Surrogate-model predictions

[estimated hybrid DFT (HSE06)] baddeleyite-type HfO2, Fe-on-Hf substitution next to vanadium at an interstitial site: binding energy (Fermi level at the host's own trapped hole's level, > 0 is attractive) = -0.11 eV
[ML-hybrid DFT (HSE06)] HfZrO4 [Pc], Be on Hf's site next to Sc on Hf's site, an ordered alloy: binding energy (Be_Hf^{×} + Sc_Hf′ → (Be_Hf–Sc_Hf)′, > 0 is attractive) = 0.86 eV
[ML-predicted hybrid DFT (HSE06)] β-Ga2O3, Ca_Ga–Be_i center: binding energy (Ca_Ga′ + Be_i^{••} → (Ca_Ga–Be_i)^{•}, > 0 is attractive) = 1.13 eV
[surrogate hybrid DFT (HSE06)] zinc-blende Si0.5Ge0.5 [F-43m], S_Si–Sn_Ge center, ordered alloy: binding energy (S_Si^{×} + Sn_Ge^{×} → (S_Si–Sn_Ge)^{×}, > 0 is attractive) = 0.32 eV
[estimated hybrid DFT (HSE06)] quartz (SiO2) [P3221], Ca_Si–Cu_i center: binding energy (Ca_Si′′ + Cu_i′ → (Ca_Si–Cu_i)′′′, > 0 is attractive) = -0.25 eV
[ML-predicted hybrid DFT (HSE06)] GaN, C_N–Si_N center: binding energy (C_N′ + Si_N^{•} → (C_N–Si_N)^{×}, > 0 is attractive) = 1.3 eV
[ML-predicted hybrid DFT (HSE06)] beta-Si3N4, Sn_Si–Zr_Si center: binding energy (Sn_Si^{×} + Zr_Si^{×} → (Sn_Si–Zr_Si)^{×}, > 0 is attractive) = -0.09 eV
[surrogate hybrid DFT (HSE06)] hexagonal BN, B_N–Sc_B center: binding energy (neutral defects, > 0 is attractive) = 0.59 eV
[estimated hybrid DFT (HSE06)] AlN, S_N–Sn_Al center: binding energy (neutral defects, > 0 is attractive) = 2.07 eV
[estimated hybrid DFT (HSE06)] α-Al2O3 [R-3c], P on O's site next to interstitial O: binding energy (P_O^{•} + O_i^{×} → (P_O–O_i)^{•}, > 0 is attractive) = 2.75 eV
[ML-estimated hybrid DFT (HSE06)] 4H-SiC [P63mc], Ge on Si's site next to Lu on C's site: binding energy (Ge_Si^{×} + Lu_C^{••} → (Ge_Si–Lu_C)^{••}, > 0 is attractive) = 0.29 eV
[ML-estimated hybrid DFT (HSE06)] alpha-SnO, Ga_Sn–Mn_Sn center: binding energy (Ga_Sn^{×} + Mn_Sn^{×} → (Ga_Sn–Mn_Sn)^{×}, > 0 is attractive) = 0.34 eV